Estimates, from a fitted model

Each compound, then its ML-estimated formation enthalpy [eV per atom]
BiS0.25Se0.75I (space group #62) is -0.37
TiS16 (space group Cmcm) is -0.24
Cs3GaO3 (space group #12) is -1.82
Cs5Al3Ga3F23 is -3.40
Zn2SO5 is -1.74
Mg0.5Fe0.5O is -2.29
CoS0.267Te0.623 is -0.28
PtAl3 is -0.68
OZn3 (space group Pm-3n) is -0.64
RbNaO is -1.31
BaMg is -0.09
Y2PtF10 is -3.27
Yb3Tm is -0.06
ZrTa is -0.04
Sr3OCl3 is -2.87
Na6Ni3Bi2O9 is -1.49